Estimates, from a fitted model

# ML-estimated shear wave velocity [km·s⁻¹]; ML-estimated fusion temperature [K]
AlRb$_{6}$As$_{3}$ is 1.5 958
Al$_{2}$Ni$_{3}$ is 3.3 1551
Ni$_{12}$Er$_{2}$F$_{7}$ is 2.7 1386
Tl$_{2}$KBr$_{3}$ is 1.2 663
potassium pentadecaphosphide is 2.7 733
Cd$_{5}$Se$_{4}$Cl$_{2}$O$_{12}$ is 2.0 1073
YSbRh is 2.5 1801
SnBiBTe$_{4}$ is 1.5 819